Machine-learning estimates for known or invented materials (not calculations):

ML-r2SCAN meta-GGA run on amorphous iron-phosphorus (74 at.% Fe and 26 at.% P) (remark: a learned potential made the glass; the modulus is about 15% above a fully relaxed glass's) finished: Young's modulus = 152 GPa
ML-HSE06 hybrid DFT run on TiAlScSrO6 (P21, monoclinic) finished: predicted bandgap energy = 4.72 eV
ML-r²SCAN+rVV10 run on K2Mg14Si3Te9 (P2), neutral Te vacancy, Te-rich finished: formation energy = 3.71 eV
ML-r²SCAN+rVV10 run on Al2MgS2Se2 (P1, triclinic), at 300 K finished: isotope-pure lattice thermal conductivity (LTC) = 10.0 W/(m K)
ML-r²SCAN+rVV10 run on ReIn2SrF12 (C2/m, monoclinic) finished: K0 = 51.4 GPa
ML-r²SCAN+rVV10 run on SrLiCsCl4 (P21/m, monoclinic) finished: effective hole mass = 2.07 m_0
ML-r2SCAN meta-GGA run on Zr4Cr3Na2Ge3O24 (P1, triclinic) finished: optical dielectric constant = 3.59
ML-r2SCAN meta-GGA run on LiZn2ScS4 (I-42m) (remark: without LO-TO splitting) finished: maximum zone-center phonon frequency (no LO-TO splitting) = 390 cm^-1
ML-r²SCAN+rVV10 run on Cs5IF4 (C2/m, monoclinic) finished: E_f = -2.67 eV/atom
ML-r²SCAN, averaged at 300 K, over all directions run on CdSb2Se2S2 (P-1, triclinic) finished: ⟨mh*⟩ = 1.09 m_0
ML-r²SCAN+rVV10 run on HfOTe (P4/nmm), (001) surface finished: specific surface energy = 0.16 J/m²
ML-r2SCAN meta-GGA run on LuTa on amorphous SiO2 (remark: a learned potential made the glass) finished: unrelaxed work of adhesion = 2.94 J/m²